Estimates, from a fitted model

Columns: ML-estimated band gap [electronvolts]; ML-estimated Debye temperature Θ_D [kelvin]; ML-estimated average volume per atom [Å³]
Nd₀.₀₂In₀.₉₈Sb | 0.25 200 34.0
CaAg₂SnS₄ | 1.74 189 23.1
Cs₂Cd₃Se₄ | 2.66 148 31.8
CsInS₃ | 2.62 167 29.9
Cu0.297Ag0.736In1.011Te1.8386S0.1174 | 0.91 169 31.2
Cl6Cs2LiPr | 7.10 190 29.8
VLi₃S₄ | 2.18 277 21.0
Ag₅AsS₄ | 1.49 159 20.4
ordered SrCaB₂O₅ | 6.26 460 12.21
Sr₁.₇₅₂Yb₀.₀₆H₂.₆₁₈Br | 2.61 287 18.57
Pr₄Bi₃O₁₀ | 2.69 285 16.38
Sr₂NdNbO₆ | 3.88 418 14.60
Al₁₀Hg₂As₈Se₅ | 1.89 274 23.7
Nb₄Ag₂Se₄O₁₉ | 3.03 348 13.98
Mn₂CuMoO₇ (No. 4) | 1.90 348 12.89
BaZnS2 | 3.40 280 24.4